Approximate values from a learned model for possibly hypothetical materials (not first-principles results).

ML-r2SCAN gives Ni(HI2)2 (Fddd, orthorhombic) a hole mass of 1.2 m_e.
ML-HSE06 predicts that a (01-12)-oriented surface of MgSnF6 (R-3, rhombohedral) (from the bulk band edges) has an ionization energy of 12.1 eV.